Compound	Method	Remark	Ideal work of separation (W_sep) [J/m²]
MgAl2O4(110) deposited on CaGeN2(001)	ML-r²SCAN+rVV10	this method failed a lab check	2.4
NaH(100) deposited on hexagonal MoTe2(0001)	ML-r²SCAN+rVV10	this method failed a lab check	0.3
Li3N(10-10) deposited on BaAl2O4(0001)	ML-r²SCAN+rVV10	this method failed a lab check	2.2
Bi2SiO5(100) deposited on Li3P(10-10), lattice match 2	ML-r²SCAN+rVV10	this method failed a lab check	1.4
Fm-3m SrO(100) on Pnnm InS(101)	ML-r²SCAN+rVV10	this method failed a lab check	0.9
Fm-3m SrS(100) on P-3m1 La2O2S(0001)	ML-r²SCAN+rVV10	this method failed a lab check	0.6
MgTiO3(10-14) deposited on Mg3Sb2(10-11), lattice match 2	ML-r²SCAN+rVV10	this method failed a lab check	0.9
SrMoO4(101) deposited on cubic C(111)	ML-r²SCAN+rVV10	this method failed a lab check	1.2
Pnma GeS(100) on P-4m2 InGaSb2(100) [zincblende (110)]	ML-r²SCAN+rVV10	this method failed a lab check	0.3
PbSe(110) deposited on MgTe(10-10)	ML-r²SCAN+rVV10	this method failed a lab check	0.5
Cmcm CaAg(010) on Pnma CaSnO3(001)	ML-r²SCAN+rVV10	this method failed a lab check	2.1
CdCN2(01-12) deposited on orthorhombic BiVO4(010)	ML-r²SCAN+rVV10	this method failed a lab check	0.6